compound  symmetry  case  method  remark  result
V2O5  Pnma  Mo on V's site  ML-r²SCAN+rVV10 with HSE06 band edges  further charges may be stable  ε(+/0) − Ev 2.7 eV
DyTiC  P63/mmc  (10-10) surface  ML-DFT (r2SCAN)  -  E_vac − EF 3.2 eV